A fitted model's guesses for possibly hypothetical materials (not first-principles results):

TaHfLaO$_6$ (P$\bar{3}$1c) / ML-r²SCAN / static ε$_r$: 23.8
In$_4$Zr$_8$Mg$_3$Ca$_9$O$_{34}$ (P1) / ML-B3LYP / static ε$_r$: 21.5
VIn$_2$FeO$_6$ (Pca2$_1$) / ML-r²SCAN+U and HSE06 / static ε$_r$: 18.9
ZnNa$_2$O$_2$ (P2$_1$/c) / ML-r²SCAN / static ε$_r$: 8.8
Sb$_4$Te$_4$SeS (R$\bar{3}$) / ML-r²SCAN and r²SCAN+rVV10 / static ε$_r$: 117
WYCa$_2$S$_6$ (C2/m) / ML-r²SCAN+U and HSE06 / static ε$_r$: 26.9
Ti$_3$Cu$_4$Si$_3$O$_{16}$ (Ama2) / ML-r²SCAN / static ε$_r$: 13.3
Sn$_2$CdBeAs$_4$ (I$\bar{4}$) / ML-r²SCAN / static ε$_r$: 15.4